Predictions of a model fitted to DFT for real and hypothetical materials

Formula; Space group; Case; Method; Result
CaHBr2; C2/m; at 300 K; ML-r²SCAN+rVV10; isotopically pure lattice thermal conductivity 1.8 W/(m K)
Mn5Fe4O12; P-1; at 300 K; ML-r²SCAN+U; isotopically pure lattice thermal conductivity 6 W/(m K)
TlMnF₄; P4/n, tetragonal; at 300 K; ML-r²SCAN+U; isotopically pure lattice thermal conductivity 0.8 W/(m K)
LaFeMnSe₃; P2₁/m, monoclinic; at 300 K; ML-r2SCAN; isotopically pure lattice thermal conductivity 1.3 W/(m K)
Be₄HfN₄; Cmcm, orthorhombic; temperature: 300; ML-r2SCAN; mean lattice thermal conductivity with one isotope of each element at 300 K by the Boltzmann equation in r2SCAN 15 W/(m K)
PdF4; P21/c; at 300 K; ML-r²SCAN+U+rVV10; isotopically pure lattice thermal conductivity 4 W/(m K)
Al7Sn2GeSiSb7; P3m1; -; ML-r²SCAN+rVV10; mean lattice thermal conductivity with one isotope of each element at 300 K by the Boltzmann equation in r2SCAN 40 W/(m K)
Cs₃FeS₃; Cmce, orthorhombic; at 300 K; ML-r²SCAN+rVV10; isotopically pure lattice thermal conductivity 0.5 W/(m K)
C₁₃H₂₄OS₂; P2₁, monoclinic; -; ML-r2SCAN; mean lattice thermal conductivity with one isotope of each element at 300 K by the Boltzmann equation in r2SCAN 1.2 W/(m K)
CaCdSeO; I2₁2₁2₁, orthorhombic; temperature: 300; ML-r2SCAN; mean lattice thermal conductivity with one isotope of each element at 300 K by the Boltzmann equation in r2SCAN 2.6 W/(m K)
Sc₄Cr₅Re₂O₂₈; P1, triclinic; -; ML-r2SCAN; mean lattice thermal conductivity with one isotope of each element at 300 K by the Boltzmann equation in r2SCAN 0.9 W/(m K)
BeMg₄Se₅; I4̄m2, tetragonal; at 300 K; ML-r2SCAN; isotopically pure lattice thermal conductivity 18 W/(m K)
ZnCd2Se3; Imm2; temperature: 300; ML-r2SCAN; mean lattice thermal conductivity with one isotope of each element at 300 K by the Boltzmann equation in r2SCAN 6 W/(m K)
RbNa₃Dy₄Hg₄Te₃Se₉; P2₁/c, monoclinic; -; ML-r2SCAN; mean lattice thermal conductivity with one isotope of each element at 300 K by the Boltzmann equation in r2SCAN 0.5 W/(m K)
K5GaCo2Te2O8; Fdd2; at 300 K; ML-r2SCAN; isotopically pure lattice thermal conductivity 0.9 W/(m K)
PtSb₂Se₄; Pbam, orthorhombic; at 300 K; ML-r²SCAN+rVV10; isotopically pure lattice thermal conductivity 3.1 W/(m K)